Estimates, from a fitted model

For each compound: ML-estimated longitudinal sound velocity [km·s⁻¹]; ML-estimated linear thermal expansion coefficient [ppm/K]; ML-estimated formation enthalpy [eV/atom]; ML-estimated shear modulus [gigapascals]
RbBaFe₄P₄ (space group P4/mmm, no. 123), 4.91, 14.8, -0.68, 46.3
Eu₀.₁₅Mg₂.₈₅Sb₂, 3.84, 20.9, -0.56, 16.7
Ga₀.₀₄Cu₂Ge₀.₉₆Se₃, 3.61, 9.5, -0.30, 22.1
ZnTiCo2Ge2, 5.7, 11.7, -0.41, 77
Sr₂ZnAs₂, 4.22, 14.7, -1.05, 29.1
Cu2Al0.01Ge0.99S3, 5.0, 9.7, -0.38, 31.0
Ba₀.₄₂Ni₄Sb₃.₅Sn₈.₅ (space group Im-3, no. 204), 4.16, 14.1, -0.27, 40.3
Bi₁.₄Sb₀.₆Se₂S, 3.02, 15.9, -0.30, 20.1
NbPt, 5.2, 7.8, -0.62, 126
LuNi₀.₉₉Co₀.₀₁Sb, 4.46, 11.4, -0.92, 62
CuTeSI, 3.07, 15.1, -0.17, 13.6
AgBiO₂, 3.23, 9.6, -0.85, 19.8
KSb₃P₂S₁₀, 3.17, 20.1, -0.47, 11.2
Mg₂Si₀.₄₉Sn₀.₅Bi₀.₀₀₉₈As₀.₀₀₀₂, 5.9, 14.3, -0.25, 39.7
Yb(RhSb₃)₄, 4.30, 10.5, -0.44, 45.9
LuNi₀.₈Co₀.₂Sb (space group F-43m, no. 216), 4.44, 11.1, -0.87, 61
SrLi₂GeO₄, 6.0, 13.8, -2.54, 50.1
ErSn₂Au₂, 3.24, 14.6, -0.53, 23.9
Ag₃AsSe₄, 3.00, 11.7, -0.11, 11.5
Ti₃AlHO, 8.0, 10.4, -1.24, 93
Eu₀.₇₅Sr₀.₂₅, 2.20, 29.6, -0.09, 8.0
Hg0.99Ba0.01Se, 2.92, 5.6, -0.24, 14.6
NiSiO₃, 7.5, 10.0, -2.38, 79
Cs₃Cr₂CoBr₁₁, 2.30, 32.1, -1.38, 7.0
CsAsPdS4, 2.72, 24.5, -0.59, 8.2
Ta₄RhSi₃, 5.5, 8.0, -0.64, 121
NdTi2S, 5.2, 10.7, -1.10, 46.2
Ca₂ZnAs₂, 4.85, 14.6, -1.04, 34.4
Na₃ICl₂, 3.58, 41.6, -1.89, 11.8
Tb₀.₂Dy₀.₈, 2.96, 10.0, -0.06, 23.3
ZnZrMg2Sb2, 4.65, 14.9, -0.54, 42.6
TiSiIr, 5.9, 8.9, -1.00, 110